Values estimated by a neural network for possibly hypothetical materials

monolayer GeSe on TiC(100) / ML-r2SCAN+rVV10 with HSE06 band edges (remark: this method failed a lab check) / φ_Bn 1.25 eV
Mg(10-10)–monolayer HfSe2 interface / ML-r2SCAN+rVV10 with HSE06 band edges (remark: this method failed a lab check) / φ_Bn 0.16 eV
MoSi2(110)–monolayer GaS interface / ML-r2SCAN+rVV10 with HSE06 band edges (remark: this method failed a lab check) / φ_Bn 0.54 eV
ZrC(100)–monolayer GeSe interface / ML-r2SCAN+rVV10 with HSE06 band edges (remark: this method failed a lab check) / φ_Bn 1.08 eV
Ag(110)–monolayer antimonene interface / ML-r2SCAN+rVV10 with HSE06 band edges (remark: this method failed a lab check) / φ_Bn 0.60 eV
Co(10-10)–monolayer WSSe (S side down) interface / ML-r2SCAN+rVV10 with HSE06 band edges (remark: this method failed a lab check) / φ_Bn 0.56 eV
monolayer ZrSe2 on Tl(0001) / ML-r2SCAN+rVV10 with HSE06 band edges (remark: this method failed a lab check) / φ_Bn 0.21 eV
monolayer arsenene on Ir(111) / ML-r2SCAN+rVV10 with HSE06 band edges (remark: this method failed a lab check) / φ_Bn 0.90 eV
monolayer PtTe2 on Sb(0001) / ML-r2SCAN+rVV10 with HSE06 band edges (remark: this method failed a lab check) / φ_Bn 0.41 eV
Ru(0001)–monolayer GeS interface / ML-r2SCAN+rVV10 with HSE06 band edges (remark: this method failed a lab check) / φ_Bn 0.87 eV
Au(110)–monolayer GeSe interface / ML-r2SCAN+rVV10 with HSE06 band edges (remark: this method failed a lab check) / φ_Bn 0.95 eV
monolayer WSSe (Se side down) on NbN(100) / ML-r2SCAN+rVV10 with HSE06 band edges (remark: this method failed a lab check) / φ_Bn 0.35 eV